Estimated by a model fitted to DFT

Within estimated r2SCAN+rVV10, P63/mcm Hf5Ge3(10-10) on P63/mmc Cd(0001) is found to have a work of separation of 2.55 J m-2.
Within estimated r2SCAN+rVV10, Pm-3n Mo3Ga(100) on P63/mmc Mg(0001) is found to have a work of separation of 2.44 J m-2.
hexagonal Nb2GaC(10-10) on W(110) (Im-3m) was studied in estimated r2SCAN+rVV10, where its work of separation equals 2.93 J m-2.
cubic V3Sb(111) on hexagonal Tm(0001) was studied in estimated r2SCAN+rVV10, where its work of separation equals 3.25 J m-2.
Within estimated r2SCAN+rVV10, cubic CaS(100) on orthorhombic Au2O3(110) is found to have a work of separation of 2.53 J m-2.
Within estimated r2SCAN+rVV10, the interface between Cu3Au(111) and molybdenum disilicide-type MoSi2(101) (remark: this method has passed no lab check, and failed one on pairs that react) is found to have a work of separation of 3.15 J m-2.
Within estimated r2SCAN+rVV10, cubic Cs(100) on cubic DyNiSb(100) (remark: this method failed a lab check: work of separation) is found to have a work of separation of 1.01 J m-2.
Within estimated r2SCAN+rVV10, hexagonal Mg(0001) on rhombohedral RbLaO2(0001) (remark: this method failed a lab check: work of separation) is found to have a work of separation of 0.24 J m-2.
Within estimated r2SCAN+rVV10, rhombohedral AgScO2(0001) on hexagonal InGaO3(0001) is found to have a work of separation of 2.34 J m-2.
Within estimated r2SCAN+rVV10, Pnma ZrGe(001) on Pm-3n W(110) is found to have a work of separation of 4.09 J m-2.
Within estimated r2SCAN+rVV10, orthorhombic CaTiO3(010) on monoclinic AlGa3N4(010) [wurtzite (11-20)] is found to have a work of separation of 2.57 J m-2.
hexagonal Zr5Ge3(10-10) on trigonal PtSe2(0001) was studied in estimated r2SCAN+rVV10, where its work of separation equals 2.28 J m-2.
cubic Li(110) on hexagonal Ru2B3(10-10) was studied in estimated r2SCAN+rVV10, where its work of separation equals 2.93 J m-2.
I4/mmm Pa(110) on Pnma LaAsTe(001) was studied in estimated r2SCAN+rVV10 (remark: this method failed a lab check: work of separation), where its work of separation equals 1.88 J m-2.
orthorhombic Ti3B4(001) on tetragonal IrO2(100) was studied in estimated r2SCAN+rVV10, where its work of separation equals 5.5 J m-2.
monoclinic ZrTe3(001) on cubic CaSe(100) was studied in estimated r2SCAN+rVV10 (remark: this method failed a lab check: work of separation), where its work of separation equals 0.31 J m-2.
cubic Ca3BiN(110) on cubic ZrOS(110) was studied in estimated r2SCAN+rVV10, where its work of separation equals 1.41 J m-2.
cubic Xe(100) on cubic SrTe(100) was studied in estimated r2SCAN+rVV10, where its work of separation equals 0.13 J m-2.
Within estimated r2SCAN+rVV10, Fm-3m LaSb(100) on Fm-3m Ir(110) is found to have a work of separation of 3.03 J m-2.
Within estimated r2SCAN+rVV10, Ba(110) on TaN(11−20) (ε-TaN structure) (remark: this method has passed no lab check, and failed one on pairs that react) is found to have a work of separation of 1.99 J m-2.
Pm-3n Nb3Au(110) on P63/mmc Ti2AlN(0001) was studied in estimated r2SCAN+rVV10, where its work of separation equals 4.46 J m-2.
cubic HgF2(110) on monoclinic Sb2AsS2(20-1) was studied in estimated r2SCAN+rVV10, where its work of separation equals 0.79 J m-2.
cubic TiRu(111) on hexagonal MoN(11-20) was studied in estimated r2SCAN+rVV10, where its work of separation equals 4.03 J m-2.
Within estimated r2SCAN+rVV10, Fm-3m GdSb(100) on Fm-3m YN(100) (remark: this method failed a lab check: work of separation) is found to have a work of separation of 1.09 J m-2.
Within estimated r2SCAN+rVV10, tetragonal TiAlN2(001) [rock salt (100)] on cubic YPt2(100) is found to have a work of separation of 2.36 J m-2.
cubic Cu3VS4(110) on cubic ScPdSb(110) was studied in estimated r2SCAN+rVV10, where its work of separation equals 1.24 J m-2.
hexagonal CuAlO2(11-20) on cubic K2Te(111) was studied in estimated r2SCAN+rVV10, where its work of separation equals 0.55 J m-2.
Within estimated r2SCAN+rVV10, orthorhombic SrNbO3(100) on tetragonal InGaP2(100) [zincblende (110)] (remark: this method failed a lab check: work of separation) is found to have a work of separation of 1.42 J m-2.
Within estimated r2SCAN+rVV10, hexagonal WC(10-10) on orthorhombic InI(010) (remark: this method failed a lab check: work of separation) is found to have a work of separation of 0.83 J m-2.
orthorhombic Cu2GeTe3(101) on orthorhombic Cu2SnTe3(101) was studied in estimated r2SCAN+rVV10, where its work of separation equals 0.79 J m-2.
Within estimated r2SCAN+rVV10, P63/mmc Tm(0001) on Fm-3m PtIn2(111) is found to have a work of separation of 2.81 J m-2.
Within estimated r2SCAN+rVV10, cubic CoAl(110) on cubic Co(110) is found to have a work of separation of 3.91 J m-2.